Estimated by a model fitted to DFT

Crystal, Method, Remark, Ideal work of separation [J m⁻²]
cubic lanthanum antimonide (100)/cubic copper(111) junction, ML-estimated r²SCAN+rVV10, -, 1.7
Fddd TiGe2(010) on Pnma BaI2(001), ML-estimated r²SCAN+rVV10, this method failed a lab check: work of separation, 0.6
hexagonal tantalum disilicide (0001)/hexagonal AuSn(10-11) junction, ML-estimated r²SCAN+rVV10, -, 2.2
"cubic iron(II,III) oxide (111)/trigonal hafnium diselenide (0001) junction", ML-estimated r²SCAN+rVV10, this method failed a lab check: work of separation, 0.7
Fm-3m ZrC(100) on P213 PtAl(110), ML-estimated r²SCAN+rVV10, -, 2.7
monoclinic barium bismuthate (10-1)/rhombohedral boron subphosphide (10-11) junction, ML-estimated r²SCAN+rVV10, -, 3.6
orthorhombic platinum silicide (100)/cubic germanium(100) junction, ML-estimated r²SCAN+rVV10, this method failed a lab check: work of separation, 1.9
Fm-3m LaBi(100) on P42/mnm SnO2(110), ML-estimated r²SCAN+rVV10, this method failed a lab check: work of separation, 1.5